Estimates, from a fitted model

# ML-estimated linear thermal expansion coefficient [10⁻⁶/K]
trigonal Bi0.75V0.25CrSO6 (P-31c, no. 163) = 7.2
VBiTeO6 = 11.7
Gd8Si11 = 11.6
LaGaPd2 = 13.7
KInO2 = 13.7
Rb0.97Na0.03ScSiO4 = 9.8
rhombohedral P4Pt3O12 (R-3, no. 148) = 13.2
Cr2MgH4O9 = 17.1
ZnCdSi2P4 = 5.5
CdBi = 16.2
Sb4TeO2 = 15.8
Na4Co3Pd2S7 = 20.5
MgSi2Pb2Cl7 = 24.7
Y2CaO4 = 11.3
Ta6Si2B = 7.2
P2MoS = 8.5
NbCuSe2 = 12.4
Sb1.96Cu0.04Se3 (Pnma) = 19.0
Zn2CoH6 = 21.8
Fe4Hf3O12 = 7.2
Sn0.9Cd0.1Te = 19.9
HfBe2O4 = 6.9
PdBr = 25.9
CeZn13 = 19.8